Estimates, from a fitted model

Tl₂ISe₇Sb₃ has an ML-estimated band gap of approximately 1.45 electron-volts.
LaCl₃O₁₂ has an ML-estimated enthalpy of formation ΔH_f of approximately -0.77 eV/atom.
Ta₀.₉₆Re₀.₀₄ has an ML-estimated electrical resistivity ρ of approximately 53 μΩ-cm.
Pr₃S₆WI₃ has an ML-estimated band gap of approximately 1.10 electron-volts.
Sn₂Y₁.₅Al₀.₅Te₄Se has an ML-estimated band gap of approximately 0.83 electron-volts.
SrSO₃ has an ML-estimated elastic constant C33 of approximately 110 GPa.
Si₂.₃Sn₀.₇N₄ has an ML-estimated band gap of approximately 3.58 electron-volts.
LiMn₂ has an ML-estimated incompressibility of approximately 65 GPa.
Ba2BBrN2 (R-3m) has an ML-estimated Debye temperature of approximately 200 kelvin.
KSiCl₃ has an ML-estimated band gap of approximately 4.63 electron-volts.
Al₀.₉₂Ce₀.₀₈N has an ML-estimated thermal expansion coefficient of approximately 4.7 10⁻⁶/K.
DyIr₃C has an ML-estimated volume per atom V₀ of approximately 14.4 Å³/atom.